Surrogate-model predictions for materials that may not exist (not calculations)

compound, method, remark, electron barrier [eV]
TaS2/BiOI monolayer, ML-r²SCAN+rVV10 with HSE06 band edges, this method failed a lab check, 1.2